Every entry in this file is a machine-learned estimate of what the listed functional would return, not a calculated or measured result. Some random noise has been added.

Using ML-r2SCAN, we find that the interfacial dopant segregation energy for the C49-TiSi2/Ge(111) heterointerface hosting the C_Ge substitutional defect (remark: an idealized interface) is -0.8 eV.
The best-site segregation energy (interface minus semiconductor interior) for the Ti2Pd3/SiGe(001) heterointerface hosting Nb at an interstitial site (remark: an idealized interface), according to ML-r2SCAN, is about -1.9 eV.
Using ML-r2SCAN, we find that the dopant segregation energy (positive if the dopant prefers the semiconductor interior to every interface site) for an interstitial Li atom at the plane of contact between amorphous HfTiO4 and Si(001) (remark: an idealized interface; a learned potential made the glass) is -1.6 eV.
Within ML-r2SCAN, the best-site segregation energy for an interface between TiIr and Si(110) containing Be substituting for Si (remark: an idealized interface) comes to about -2.02 eV.
For one C atom in an interstitial position at the Si(001) face beneath a layer of CaGe (remark: an idealized interface), the ML-r2SCAN segregation energy (final minus initial energy as the dopant leaves the semiconductor interior for the best interface site) is -1.78 eV.
For one Sn atom in place of a host Si atom at the SiGe(001) face beneath a layer of NbSi2 (CrSi2 type) (remark: an idealized interface), the interfacial segregation energy expected from ML-r2SCAN is about -0.02 eV.
Checked the ML-r2SCAN energy of segregation (dopant at the optimal interface site minus dopant in the semiconductor) for Ge substituting for Si sitting between the Ca (fcc) film and the Si(110) surface (remark: an idealized interface) and got about -0.3 eV.
According to ML-r2SCAN, the segregation energy (negative when the best interface site is more stable than a site inside the semiconductor) for the As_Si substitutional defect at the interface of Gd on Si(001) (remark: an idealized interface) equals about -2.54 eV.
We report the ML-r2SCAN interface segregation energy (lowest-energy interface site minus semiconductor bulk site) for Se on a host lattice site at the boundary between SiGe(110) and a film of Rh2P (relaxed from COD 1539071) (remark: an idealized interface) as -2.6 eV.
If ML-r2SCAN is used for an interface between Mo and Si(110) containing a substitutional B atom (remark: an idealized interface), the resulting dopant segregation energy (best interface site relative to the semiconductor interior, negative if the interface is preferred) is -0.4 eV.
In this work, the segregation energy (best interface site versus semiconductor bulk, negative values favour pile-up) for an interface between Tl and Si(001) containing the Zn_Si substitutional defect (remark: an idealized interface) at the ML-r2SCAN level is about -2.0 eV.
In the case of one Zn atom in an interstitial position at the junction of Ca and SiGe(110) (remark: an idealized interface), the segregation energy (energy change on moving the dopant from inside the semiconductor to its most stable interface site) from ML-r2SCAN is about -2.1 eV.
Our ML-r2SCAN estimate of the segregation energy per dopant atom for interstitial Cr at the interface that Si(111) forms with MoAl5 (relaxed from COD 1522874) (remark: an idealized interface) is -2.0 eV.
Question: For interstitial vanadium where YZn3 meets Si(110) (remark: an idealized interface), what is the bulk-to-interface transfer energy (dopant energy at the best interface site minus that in the semiconductor) in ML-r2SCAN? Answer: -1.9 eV.
Using ML-r2SCAN, we find that the best-site segregation energy (interface minus semiconductor interior) for As substituting for Si at an interface site in the AgZn/Si(111) stack (remark: an idealized interface) is about -1.29 eV.
Question: For one Mg atom in place of a host Si atom in the interfacial region of Ti/Si(001) (remark: an idealized interface), what is the segregation energy (final minus initial energy as the dopant leaves the semiconductor interior for the best interface site) in ML-r2SCAN? Answer: -3.40 eV.
